Estimates, from a fitted model

# ML-estimated linear thermal expansion coefficient [ppm/K]; ML-estimated thermal conductivity [W/m·K]; ML-estimated formation enthalpy per atom [eV/atom]; ML-estimated Debye temperature θ_D [K]; ML-estimated volume per atom [Å³]
cesium arsenide Cs2As3 | 28, 0.75, -0.52, 135, 39.1
SiMo2 | 7.5, 19.6, -0.37, 540, 14.34
copper nickel oxide Cu0.52Ni0.48O | 11, 10.6, -1.04, 438, 9.84
yttrium phosphide Y3P2 | 11, 9.6, -1.51, 330, 24.3
potassium tin bismuth oxide KSn2BiO6 | 9, 2.75, -1.80, 449, 13.61
silver cobalt telluride AgCoTe2 | 15, 11.8, -0.17, 199, 21.6
Ir0.8Mn0.2 | 7.9, 45.0, -0.14, 374, 13.96
Y0.778Tb0.219Yb0.0023Cr0.0008VO4 | 4.6, 7.3, -3.19, 455, 13.44
CrGa0.04Si0.96 | 12, 5.5, -0.26, 684, 12.36
cobalt ytterbium indium germanide CoYb2InGe2 (Pnma) | 14, 2.98, -0.64, 237, 20.0
Gd4O5Si6 | 10, 6.3, -2.14, 391, 16.63
Ga4Si3O12 | 4.9, 6.8, -2.68, 562, 11.48
LiAlS2 | 9, 10.4, -1.50, 420, 19.69
sodium zirconium copper fluoride NaZr2CuF11 (C2/m) | 15, 1.74, -3.45, 318, 14.01
zinc cobalt iron oxide ZnCo1.4Fe0.6O4 | 8, 6.9, -1.59, 539, 9.90
Al0.71Sc0.29N (P63mc) | 4.5, 11.3, -1.71, 774, 11.13
Si0.73Ge0.27C | 2.9, 131, -0.24, 965, 10.78
Bi2CdO8Sn2 | 9, 1.61, -1.59, 351, 13.74
AuBr4KO12 | 36, 1.29, -0.21, 205, 16.05
InRh6Se4 | 12, 3.74, -0.38, 261, 16.72
Y6Hg2O11 | 9, 3.09, -3.20, 356, 14.46
H2O6TeZr | 9, 4.03, -1.91, 513, 10.48
Ti0.35Nb0.65 intermetallic | 9, 15.3, -0.03, 242, 17.87
indium gallium selenide In5.6Ga1.4Se8 | 12, 1.44, -0.61, 186, 26.9